Surrogate-model predictions

C at a Zr site next to a V_O vacancy in monoclinic ZrO2 was studied in ML-HSE06, where its E_B (neutral) equals 1.8 eV.
Within surrogate HSE06, a Be_Al substitution paired with an extra, interstitial nitrogen atom in wurtzite AlN (remark: shallow levels aren't counted) is found to have a transition level for +1/0 relative to the VBM of 1.36 eV.
C in interstitial configuration in charge state +4 in orthorhombic Si2N2O was studied in estimated r2SCAN, where its long-range migration barrier equals 1.79 eV.
The Sn_Si-C_i pair in α-quartz SiO2 was studied in estimated HSE06, where its binding energy (attraction positive) for Sn_Si(0) + C_i(+2) → Sn_Si–C_i(+2) equals 0.73 eV.
N atom at an interstitial site, q = +3 in Al2O3 [C2/m] (θ-phase) was studied in estimated r2SCAN, where its activation energy for migration equals 1.16 eV.
The N_O-N_O pair in monoclinic HfO2 [P21/c] was studied in ML-estimated HSE06, where its Fermi-level-dependent binding energy at the conduction band's bottom equals -0.29 eV.
Within estimated HSE06, Na on Ga's site next to Se on As's site in zinc-blende GaAs is found to have an energy gain upon Na_Ga(-2) + Se_As(+1) → Na_Ga–Se_As(-1) of 1.08 eV.
Within surrogate HSE06, interstitial C next to interstitial H in bixbyite Sc2O3 is found to have an equilibrium binding energy at the conduction band's bottom of -0.06 eV.
Mobile interstitial As, q = +1 in GaN (wurtzite) was studied in ML-estimated r2SCAN, where its energy barrier for diffusion (excluding formation) equals 1.06 eV.
A complex of the Cr interstitial and As at a site normally held by Zr at nearest-neighbour separation in ZrSiO4 [I41/amd] was studied in ML-predicted HSE06 (remark: shallow levels aren't counted), where its energy of the -1/-2 transition above the valence band top equals 5.35 eV.
Within ML-predicted r2SCAN, Sc in interstitial configuration carrying total charge +1 in HfSiO4 (zircon-type) is found to have a migration energy of 0.28 eV.
A nearest-neighbor pair of tin at an indium site and a Ca_In substitution in zinc-blende InP was studied in ML-predicted HSE06, where its binding energy (positive if they attract) (Fermi level at the valence band's top) equals 0.3 eV.